Surrogate-model predictions

ML-predicted r2SCAN+rVV10 run on Mg3Nb6O11(10-10) with a barium orthostannate (001) overlayer finished: interfacial work of separation = 1.16 J m⁻²
ML-predicted r2SCAN+rVV10 run on chromium monoboride (021) with a nickel monoaluminide (110) overlayer finished: interfacial work of separation = 4.39 J m⁻²
ML-predicted r2SCAN+rVV10 run on Y4C5(010) with a Co2AlSi2(11-20) overlayer finished: interfacial work of separation = 2.65 J m⁻²
ML-predicted r2SCAN+rVV10 run on P213 PdGa(111) on P-3m1 HfTe2(0001) finished: interfacial work of separation = 1.15 J m⁻²